Values estimated by a neural network for materials that may not exist.

| Formula | Symmetry | Case | Method | Remark | Result |
|---|---|---|---|---|---|
| RbBi2Se4 | R-3m | (0001) surface | ML-RPBE | - | adsorption energy of O by RPBE 2.20 eV |
| C₅H₈O₇Cr₂S₂ | P2₁/c, No. 14 | - | ML-DFT-HSE06 | - | estimated band gap 3.81 eV |
| BiVO4 | I41/amd | - | ML-DFT-r2SCAN | - | electronic permittivity by r2SCAN 5.35 |
| Ca₃BN₃ | P4/mmm, No. 123 | Be substituting for B | ML-r2SCAN with HSE06 band edges | further charges may be stable | transition level above valence band (0/-1) 0.04 eV |
| HfGe₂/6H-SiC(0001) stack | - | - | ML-DFT-r2SCAN | - | interface energy 1.50 J/m² |
| ZrZn₉Si₂N₁₀ | P2₁, No. 4 | - | ML-DFT-r2SCAN | - | static dielectric constant 13.5 |
| barium titanate | P4mm, No. 99 | Al substituting for Ti | an ML model of the study of a defect (r2SCAN, against HSE06's band edges, with one trapped carrier's self-interaction removed) | further charges may be stable | defect's formation energy in mid-gap, under the growth that favours it 0.17 eV |
| Mn₃Al₂Bi₄O₁₅ | Fm3̄m, No. 225 | - | ML-DFT-r2SCAN | - | electronic permittivity by r2SCAN 7.50 |
| ZnSc₂S₄ | Fd3̄m, No. 227 | vanadium substituting for Sc | ML-DFT-HSE06 | further charges may be stable | transition level above valence band (+1/0) 0.19 eV |
| β-Ga₀.₇₅Al₁.₂₅O₃/β-La₂O₃ interface, coherently strained to (2̄01)-oriented β-Ga₂O₃ | - | - | an ML model of a dielectric-dependent hybrid + SOC | this method failed a lab check | hole barrier from the first layer into the second -0.60 eV |
| a-Se₈₀Ga₁₅Ag₅ | - | - | ML-r2SCAN+rVV10 | a learned potential made the glass | density 4.69 g/cm³ |
| valentinite (antimony trioxide) | - | Mn substituting for Sb, defect formation energy minimized over growth conditions | ML-r2SCAN with HSE06 band edges | further charges may be stable | formation energy with Fermi level in mid gap 1.16 eV |